Rough figures, taken from calculations and perturbed at random.

System: Al on Si's site next to interstitial H in beta-Si3N4 (P63/m); functional: approximate DFT-r2SCAN; metastable transition level ε(-2/-1) measured from the VBM: about 2.07 eV.
Next is Pd diffusing interstitially in orthorhombic yttrium fluoride (Pnma, #62, q=0), where approximate DFT-r2SCAN puts the migration barrier ΔEm in all three dimensions (upper limit) at about 1.04 eV.
Evaluating the ΔEc (Cu₂CdSiTe₄ relative to ZnSe₂) for I-42m Cu2CdSiTe4(001) on Pa-3 ZnSe2(100) with approximate r2SCAN+rVV10 with HSE06 band edges gives 0.14 eV.
The table lists the approximate DFT-r2SCAN segregation energy from bulk In₀.₂₅Ga₀.₇₅As for Al in place of Ga or In at the interface of In0.25Ga0.75As on GaAs(001) (0.78×10¹⁴ per cm²) as 0.01 eV.
For the mean segregation energy ΔE_seg per point defect for a (101̄5) ruthenium grain boundary decorated with C interstitials in voids 1 and 3 and a substitutional O atom on the compressed lattice site, the approximate r2SCAN (Ansatz, on a learned potential's structure, coarse mesh) value is about -1.44 eV.
Here the maximum E_saddle among steps that move the dopant for Mg-vacancy-assisted migration of Mg-site Ca in rock-salt magnesium oxide (Fm3̄m, #225, q=-2) is given by approximate DFT-HSE06 as 2.09 eV.
For the Schottky barrier Φp for CrO₂(100) [P4₂/mnm] on ZrO₂(110) [P2₁/c] (remark: this method failed a lab check: a barrier's change between two metals on one substrate), the approximate r2SCAN+rVV10 with HSE06 band edges value is about 1.00 eV.
[approximate DFT-r2SCAN] The migration energy for two-dimensional diffusion in the (0 0 1) plane for Li diffusing interstitially in bulk 2H-molybdenum disulfide (P6₃/mmc, #194, q=+1) is 0.6 eV.
We report the approximate DFT-HSE06 migration barrier for 3D percolation for Ga-vacancy-assisted migration of Ga-site Al in zinc-blende gallium phosphide (F4̄3m, #216, q=-3) as about 2.1 eV.
Our approximate DFT-HSE06 estimate of the migration barrier for 3D percolation for vanadium diffusing interstitially in tetragonal strontium titanate (I4/mcm, #140, q=+5) is 1.86 eV.
According to approximate r2SCAN+rVV10 with HSE06 band edges, the ΔEc (Dy₂O₃ relative to Lu₂O₃) for Ia-3 Dy2O3(110) on Ia-3 Lu2O3(110) (remark: 4f levels left out) equals about -0.5 eV.
The table lists the approximate DFT-r2SCAN segregation energy from bulk In₀.₅Ga₀.₅P for B in place of Ga or In at the interface of In0.5Ga0.5P on GaAs(001) (1.56×10¹⁴ per cm²) as about -0.07 eV.
For a B atom occupying a Si lattice site complexed with a B atom occupying a Si lattice site in alpha-quartz silica (remark: the host may rearrange around B_Si–B_Si(0)), the approximate DFT-r2SCAN binding energy for (B_{Si}–B_{Si}) (q = 0) formed from B_{Si} (q = 0) + B_{Si} (q = 0) (energy released on pairing) is 1.55 eV.
The entry for a CsPbF₃(110) [Pm3̄m]/GaBO₃(101̄4) [R3̄c] heterostructure records the approximate r2SCAN+rVV10 with HSE06 band edges ΔEc (CsPbF₃ relative to GaBO₃) as about -1.0 eV.
The approximate HSE06+SOC value of the ΔE_seg (bulk reference) for the Sb dopant occupying void site 1, surrounded by 1 Ti, 4 Ge and 5 Si atoms, in the film of amorphous-Ti₀.₅₀(Si,Ge)0.50-on-Si₀.₅Ge₀.₅ contact sample 14 is about 1.43 eV.
Evaluating the binding energy for Fermi level at the valence band maximum (energy released on pairing) for a Si antisite on the C site complexed with an O atom occupying a C lattice site in 4H-silicon carbide (P6₃mc, #186) with approximate DFT-HSE06 gives 0.02 eV.
The approximate PBE0 data give the transition level ε(0/+1) measured from the VBM for a Sc atom occupying a Hf lattice site complexed with a F atom occupying an O lattice site in m-hafnium oxide as about 1.18 eV.
